Surrogate-model predictions

## InP, hydrogen–gallium complex (H_{i}–Ga_{P})
surrogate HSE06 results
remark: shallow levels aren't counted
E(+/0) - E_VBM: 0.55 eV

## HfO2 in Pca21, S on O's site next to Ta on Hf's site
ML-estimated HSE06 results
binding energy (S_{O}^6+ + Ta_{Hf}^+ -> (S_{O}–Ta_{Hf})^7+, energy cost of separating the pair): -0.74 eV